Surrogate-model predictions

monoclinic HfO2 (P21/c), interstitial N next to interstitial N by ML-predicted HSE (remark: shallow levels aren't counted) → charge-state transition level (+4/+2) referenced to the VBM 1.18 eV